{"formula": "trigonal NiZn7O8", "sg": "#156", "case": "Ni diffusing interstitially, ion charge: 2, path: the easiest", "xc": "ML-HSE06 on a learned potential's paths", "migration barrier [eV]": 0.84}
{"formula": "hexagonal ZnSn", "sg": "#191", "case": "Zn vacancy diffusion, path: the easiest", "xc": "ML-r2SCAN on a learned potential's paths", "migration barrier [eV]": 0.42}
{"formula": "La3CuAlS7", "sg": "P63", "case": "Cu migration by the vacancy mechanism, charge: 2, path: the easiest", "xc": "ML-r2SCAN on a learned potential's paths", "migration barrier [eV]": 0.70}
{"formula": "orthorhombic BaPd2O3", "sg": "#65", "case": "Ba vacancy diffusion, ion charge: 2, path: the easiest", "xc": "ML-r2SCAN on a learned potential's paths", "migration barrier [eV]": 1.91}
{"formula": "tetragonal Sr3Zr2O7", "sg": "#139", "case": "O vacancy diffusion, ion charge: -2, path: the easiest", "xc": "ML-r2SCAN on a learned potential's paths", "migration barrier [eV]": 0.58}
{"formula": "PbIrO4", "sg": "C2/c", "case": "Pb migration by the vacancy mechanism, charge: 2, path: the easiest", "xc": "ML-r2SCAN on a learned potential's paths", "migration barrier [eV]": 1.58}
{"formula": "tetragonal BaF2", "sg": "#136", "case": "F diffusing interstitially, ion charge: -1, path: the easiest", "xc": "ML-HSE06 on a learned potential's paths", "migration barrier [eV]": 0.32}
{"formula": "hexagonal Sb3Rh", "sg": "#194", "case": "Sb vacancy diffusion, path: the easiest", "xc": "ML-r2SCAN on a learned potential's paths", "migration barrier [eV]": 0.76}
{"formula": "Ga", "sg": "I4/mmm", "case": "Ga migration by the interstitial mechanism, path: the easiest", "xc": "ML-r2SCAN on a learned potential's paths", "migration barrier [eV]": 0.02}
{"formula": "ZrTa3N4", "sg": "I4/mmm", "case": "N migration by the vacancy mechanism, path: the easiest", "xc": "ML-r2SCAN on a learned potential's paths", "migration barrier [eV]": 2.02}
{"formula": "monoclinic LaY3Pd16Au20", "sg": "#12", "case": "Pd diffusing interstitially, path: the easiest", "xc": "ML-r2SCAN on a learned potential's paths", "migration barrier [eV]": 0.63}
{"formula": "ZnS", "sg": "Fm-3m", "case": "S migration by the vacancy mechanism, charge: -2, path: the easiest", "xc": "ML-r2SCAN on a learned potential's paths", "migration barrier [eV]": 1.13}